- Sr₂CaPbS₄ (Cc): ML-r2SCAN+rVV10 (remark: without LO-TO splitting) highest zone-center phonon frequency 257 cm⁻¹
- Ca6Tm8Pb2O21 (P-1): ML-DFT-HSE06 (remark: without LO-TO splitting) highest zone-center phonon frequency 628 cm⁻¹
- LaBi₃Se₆ (P2₁/m): ML-r2SCAN+rVV10 (remark: without LO-TO splitting) highest zone-center phonon frequency 188 cm⁻¹
- CuHg₂AlTe₄ (I-4): ML-DFT-r2SCAN (remark: without LO-TO splitting) highest zone-center phonon frequency 307 cm⁻¹
- LaAuTeO₆ (P-31c): ML-r2SCAN+U (remark: without LO-TO splitting) highest zone-center phonon frequency 704 cm⁻¹
- K2Cu3SO7 (P321): ML-DFT-r2SCAN (remark: without LO-TO splitting) highest zone-center phonon frequency 1043 cm⁻¹
- LaHfSbO₆ (C2/c): ML-r2SCAN+U (remark: without LO-TO splitting) highest zone-center phonon frequency 694 cm⁻¹
- ZnAl₂Se₃S (P1): ML-DFT-r2SCAN (remark: without LO-TO splitting) highest zone-center phonon frequency 418 cm⁻¹
- GeBr₂F₁₀ (P2₁/c): ML-r2SCAN+rVV10 (remark: without LO-TO splitting) highest zone-center phonon frequency 709 cm⁻¹
- Zr₇Ti₂Pd₂Pt (P3m1): ML-DFT-r2SCAN (remark: without LO-TO splitting) highest zone-center phonon frequency 252 cm⁻¹
- Pb₂GaI₅ (I4/mcm): ML-r2SCAN+rVV10 (remark: without LO-TO splitting) highest zone-center phonon frequency 146 cm⁻¹
- BiLaO₃ (C2/c): ML-r2SCAN+U (remark: without LO-TO splitting) highest zone-center phonon frequency 615 cm⁻¹
- AgAuIn₂O₄ (P-6m2): ML-DFT-r2SCAN (remark: without LO-TO splitting) highest zone-center phonon frequency 662 cm⁻¹
- CuAl(SO₄)₂ (C2/m): ML-DFT-r2SCAN (remark: without LO-TO splitting) highest zone-center phonon frequency 1282 cm⁻¹
- K2Hg(SeO3)2 (R-3m): ML-DFT-r2SCAN (remark: without LO-TO splitting) highest zone-center phonon frequency 803 cm⁻¹
- K3LiMo2O8 (C2/c): ML-DFT-r2SCAN (remark: without LO-TO splitting) highest zone-center phonon frequency 933 cm⁻¹